Read every value below as a machine-learned estimate of what the stated method would give, not as a calculation or measurement. Some random noise has been added.

Note that the estimated r²SCAN+rVV10 impurity-modified work of separation for the Cu(111)/TiSi-terminated Ti5Si3(0001) interface with F impurities at 1.0e15 cm⁻² (remark: this method has passed no lab check, and failed one on pairs that react) is about 0.9 J/m².
Estimated r²SCAN+rVV10 | V(110) bonded to TeO2(101) with Mn at an areal density of 5.8 nm^-2 in between (remark: this method failed a lab check: a work of adhesion's change between two substrates) | work of separation (relaxed separated slabs minus the joined interface, per unit area, with the impurity on its preferred side) | about 4.3 J/m²
Here the interfacial work of separation for an interface holding 0.17 ML of N between Ga(010) and polar orthorhombic hafnia-type ZrO2(110) (remark: not checked against measurements) is given by estimated r2SCAN as 1.1 J/m².
In estimated r2SCAN, the relaxed work of separation (impurity left on the energetically preferred surface) associated with the TiN(001)-on-VB(111) interface carrying 13.3 atoms/nm² of H (remark: not checked against measurements) is 0.29 J/m².
Estimated relaxed work of separation for an interface holding 11.4 atoms/nm² of C between Pt(111) and β-gallia-type Ga2O3(100) (remark: this method failed a lab check: a work of adhesion's change between two substrates) (estimated r²SCAN+rVV10): 0.21 J/m².
Modelling the Ga(010)/corundum-type Al2O3(01-12) junction incorporating 1.14 ML of B (remark: not checked against measurements) with estimated r2SCAN, one finds that the work of separation (relaxed separated slabs minus the joined interface, per unit area, with the impurity on its preferred side) is about 0.5 J/m².
The estimated r2SCAN number for the relaxed work of adhesion of the Ir(111)/PtCoO2(01-12) interface after the addition of 1.2e15 atoms/cm² of Cl (remark: not checked against measurements) is 0.7 J/m².
Next is the interface between Sn(100) and MoO2(100) containing B at a dose of 4.6e14 cm^-2 (remark: not checked against measurements), where estimated r2SCAN puts the impurity-modified work of separation at about 0.6 J/m².
